Crystal & Space group & Theory & Direct optical absorption coefficient α at λ = 589 nm [per μm] \\
\hline
Pr3ZrNbO9 & #4 & ML-r2SCAN shifted to the HSE06 gap + spin-orbit coupling & 0 \\